Machine-learning estimates, not calculations

Pm-3m TiRu(100) on Fd-3m ZrMo2(100) / ML-r2SCAN+rVV10 / ideal work of separation: 4.8 J m-2
I4/mcm Zr2Ni(110) on P21/c Pd7Se2(100) / ML-r2SCAN+rVV10 / ideal work of separation: 4.5 J m-2
chrome carbide (001) (Pnma)/thallium indium disulfide (0001) (P63/mmc) / ML-r2SCAN+rVV10 (remark: this method failed a lab check: work of separation) / ideal work of separation: 0.9 J m-2
lanthanum(001) bonded to molybdenum disilicide (101) / ML-r2SCAN+rVV10 (remark: this method has passed no lab check, and failed one on pairs that react) / ideal work of separation: 3 J m-2
Sc3InN(110) (Pm-3m)/dihafnium silicide (001) (I4/mcm) / ML-r2SCAN+rVV10 / ideal work of separation: 2.3 J m-2
Pnma Pt3Ge2(101) on P41212 TeO2(100) / ML-r2SCAN+rVV10 (remark: this method failed a lab check: work of separation) / ideal work of separation: 0.6 J m-2
SmRh(110) (Pm-3m)/magnesium orthosilicate (100) (Pnma) / ML-r2SCAN+rVV10 (remark: this method failed a lab check: work of separation) / ideal work of separation: 1.5 J m-2
germanium(110) (Fd-3m)/Sm2O2Te(103) (I4/mmm) / ML-r2SCAN+rVV10 / ideal work of separation: 0.9 J m-2
lanthanum nitride (100) (Fm-3m)/lithium bromide (100) (Fm-3m) / ML-r2SCAN+rVV10 / ideal work of separation: 0.7 J m-2
CuAu(101) bonded to diamond-structured carbon(110) / ML-r2SCAN+rVV10 (remark: this method failed its lab check) / ideal work of separation: 2.5 J m-2
P63/mmc NiSb(0001) on Im-3m Ta(100) / ML-r2SCAN+rVV10 / ideal work of separation: 5 J m-2
Pm-3m CuAu3(111) on Immm V3B4(001) / ML-r2SCAN+rVV10 / ideal work of separation: 3.6 J m-2
nickel(110) (Fm-3m)/molybdenum dioxide (010) (P21/c) / ML-r2SCAN+rVV10 / ideal work of separation: 1.8 J m-2
Fm-3m YPo(100) on Cmcm TaB(010) / ML-r2SCAN+rVV10 / ideal work of separation: 2.5 J m-2
MgCu2(111) (Fd-3m)/platinum diselenide (0001) (P-3m1) / ML-r2SCAN+rVV10 / ideal work of separation: 1.3 J m-2
Pm-3n Mo3Ga(110) on Fm-3m Pt(110) / ML-r2SCAN+rVV10 / ideal work of separation: 6.3 J m-2
molybdenum digermanide (100) (Pnma)/Ca3VN3(001) (Cmcm) / ML-r2SCAN+rVV10 (remark: this method failed a lab check: work of separation) / ideal work of separation: 1.8 J m-2
CuZn(110) bonded to lanthanum gallate (120) / ML-r2SCAN+rVV10 (remark: this method failed a lab check: a work of adhesion's change between two substrates) / ideal work of separation: 1.2 J m-2
dysprosium(0001) (P63/mmc)/tantalum carbide (100) (Fm-3m) / ML-r2SCAN+rVV10 / ideal work of separation: 2.9 J m-2
molybdenum digermanide (100) (Pnma)/LuPd(100) (Pm-3m) / ML-r2SCAN+rVV10 / ideal work of separation: 3.6 J m-2
Sc3InN(110) (Pm-3m)/strontium titanate (110) (Pm-3m) / ML-r2SCAN+rVV10 (remark: this method failed a lab check: work of separation) / ideal work of separation: 1.9 J m-2
Zr5Si3(0001) (P63/mcm)/Sb2TeSe2(0001) (R3m) / ML-r2SCAN+rVV10 (remark: this method failed a lab check: work of separation) / ideal work of separation: 2.3 J m-2
magnesium silicon arsenide (001) (I-42d)/magnesium aluminate (100) (Fd-3m) / ML-r2SCAN+rVV10 / ideal work of separation: 2.6 J m-2
hafnium digermanide (010) (Cmcm)/barium zinc fluoride (110) (Cmc21) / ML-r2SCAN+rVV10 (remark: this method failed a lab check: work of separation) / ideal work of separation: 1.4 J m-2
lanthanum dihydride (111) (Fm-3m)/Nb3B2(111) (P4/mbm) / ML-r2SCAN+rVV10 / ideal work of separation: 2.4 J m-2
gold(001) bonded to strontium molybdate (112) / ML-r2SCAN+rVV10 (remark: this method failed a lab check: a work of adhesion's change between two substrates) / ideal work of separation: 0.6 J m-2
NdPdBi(110) (F-43m)/aluminum arsenide (110) (F-43m) / ML-r2SCAN+rVV10 / ideal work of separation: 1.1 J m-2
Zr5Al3C(10-10) (P63/mcm)/beryllium telluride (110) (F-43m) / ML-r2SCAN+rVV10 (remark: this method failed a lab check: work of separation) / ideal work of separation: 1.3 J m-2
LaZn(110) (Pm-3m)/copper(111) (Fm-3m) / ML-r2SCAN+rVV10 / ideal work of separation: 2.6 J m-2
SRO(010) (Pnma)/YRh2(100) (Fd-3m) / ML-r2SCAN+rVV10 / ideal work of separation: 3.5 J m-2
cobalt monosilicide (110) (P213)/gold(I) iodide (001) (P42/ncm) / ML-r2SCAN+rVV10 (remark: this method failed a lab check: work of separation) / ideal work of separation: 0.4 J m-2
tantalum arsenide (001) (I41md)/Pt5Se4(001) (P21/c) / ML-r2SCAN+rVV10 / ideal work of separation: 3.1 J m-2